largely disordered PdHf on amorphous HfO2 with 7 O/nm² between them / ML-r2SCAN (remark: a learned potential made the glass; this method failed a lab check) / effective work function 3.8 eV
Nb3Ru on amorphous HfO2 with 4.5 O/nm² between them / ML-r2SCAN (remark: a learned potential made the glass; this method failed a lab check) / effective work function 4.1 eV
crystalline VN/a-HfO₂ stack / ML-r2SCAN (remark: a learned potential made the glass; this method failed a lab check) / effective work function 4.1 eV
crystalline MoZrN2 on amorphous HfO2 with 7 O/nm² between them / ML-r2SCAN (remark: a learned potential made the glass; this method failed a lab check) / effective work function 4.8 eV
largely disordered BaRu on amorphous Al2O3 / ML-r2SCAN (remark: a learned potential made the glass; this method failed a lab check) / effective work function 3.1 eV
largely disordered Zr3Ni on amorphous Al2O3 / ML-r2SCAN (remark: a learned potential made the glass; this method failed a lab check) / effective work function 3.6 eV
BaLa/a-Al₂O₃ stack, with 4.5 O/nm² at the interface / ML-r2SCAN (remark: a learned potential made the glass; this method failed a lab check) / effective work function 3.1 eV
crystalline Zr₃Ti/a-HfSiO₄ stack, with 2 O/nm² at the interface / ML-r2SCAN (remark: a learned potential made the glass; this method failed a lab check) / effective work function 3.9 eV
largely disordered Ni₃Hf/a-SiO₂ stack / ML-r2SCAN (remark: a learned potential made the glass; this method failed a lab check) / effective work function 3.9 eV
InOs/a-Al₂O₃ stack / ML-r2SCAN (remark: a learned potential made the glass; this method failed a lab check) / effective work function 4.0 eV
Pt₃Tc/a-HfO₂ stack / ML-r2SCAN (remark: a learned potential made the glass; this method failed a lab check) / effective work function 4.8 eV
largely disordered Zn₃Pt/a-ZrO₂ stack, with 4.5 O/nm² at the interface / ML-r2SCAN (remark: a learned potential made the glass; this method failed a lab check) / effective work function 4.6 eV
crystalline Ni₃Ta/a-HfSiO₄ stack / ML-r2SCAN (remark: a learned potential made the glass; this method failed a lab check) / effective work function 4.5 eV
crystalline W₃TiN₄/a-HfSiO₄ stack / ML-r2SCAN (remark: a learned potential made the glass; this method failed a lab check) / effective work function 5.0 eV
Mo₃Al/a-HfO₂ stack / ML-r2SCAN (remark: a learned potential made the glass; this method failed a lab check) / effective work function 3.8 eV
Mo₃Si/a-ZrO₂ stack / ML-r2SCAN (remark: a learned potential made the glass; this method failed a lab check) / effective work function 4.1 eV